Machine-learning estimates, not calculations

formula, functional, remark, work of separation [J/m²]
Pm-3m NbRh3(100) on R-3m CdCN2(11-20), surrogate r²SCAN+rVV10, this method failed a lab check: work of separation, 2.02
P-6m2 MoC(10-11) on P6/mmm TaB2(10-11), surrogate r²SCAN+rVV10, -, 3.28
tetragonal TiAlN2 (110) [rock salt (100)]/orthorhombic PdP2O6 (010) junction, surrogate r²SCAN+rVV10, this method failed a lab check: work of separation, 1.89
Im-3m Li(100) on Pm-3m LiTl(110), surrogate r²SCAN+rVV10, -, 1.13
fcc Cu (111)/monoclinic Bi2O3 (010) junction, surrogate r²SCAN+rVV10, this method failed a lab check: work of separation, 0.69
Cmcm LaRh(001) on Cmce Ga(001), surrogate r²SCAN+rVV10, -, 2.36
α-SrTa2O6 (001)/γ-Sr2GeSe4 (100) junction, surrogate r²SCAN+rVV10, -, 0.79
rhombohedral perovskite LaCuO3 (01-12)/rhombohedral KBrO3 (11-20) junction, surrogate r²SCAN+rVV10, this method failed a lab check: work of separation, 1.05
tetragonal TaRu (110)/orthorhombic P (010) junction, surrogate r²SCAN+rVV10, this method failed a lab check: work of separation, 2.68
rhombohedral BaSnF6 (11-20)/orthorhombic RuGa2 (010) junction, surrogate r²SCAN+rVV10, -, 0.41
body-centered cubic Nb (110)/orthorhombic PrScO3 (001) junction, surrogate r²SCAN+rVV10, this method failed a lab check: work of separation, 2.21
hexagonal WC (10-10)/cubic ZnTe (110) junction, surrogate r²SCAN+rVV10, this method failed a lab check: work of separation, 1
orthorhombic HfSi2 (001)/orthorhombic ScAlO3 (001) junction, surrogate r²SCAN+rVV10, this method failed a lab check: work of separation, 1.34
Pm-3m Ti3InN(100) on P6/mmm YSi2(11-20), surrogate r²SCAN+rVV10, -, 2.91
cubic LaPb3 (111)/cubic BAs (111)B junction, surrogate r²SCAN+rVV10, this method failed a lab check: work of separation, 1.7
α-Li3N (10-10)/cubic Cs2PbCl6 (110) junction, surrogate r²SCAN+rVV10, -, 1.22
B2 HoHg (110)/face-centered cubic Rh (110) junction, surrogate r²SCAN+rVV10, -, 4.16
monoclinic TiO (20-1)/tetragonal TaRu (110) junction, surrogate r²SCAN+rVV10, -, 3.21
tetragonal HgI2 (001)/rhombohedral NaHoS2 (10-14) junction, surrogate r²SCAN+rVV10, -, 0.22
cubic V3Si (111)/hexagonal Hf (10-11) junction, surrogate r²SCAN+rVV10, -, 4.23
monoclinic ZnAs2 (010)/cubic BP (110) junction, surrogate r²SCAN+rVV10, -, 0.89
Fd-3m YPt2(110) on I4/mmm RbAgO(110), surrogate r²SCAN+rVV10, this method failed a lab check: work of separation, 0.99
cubic TiC (100)/cubic ScAs (100) junction, surrogate r²SCAN+rVV10, -, 1.13
Fdd2 Ag2O3(110) on Fm-3m BaF2(111), surrogate r²SCAN+rVV10, -, 0.73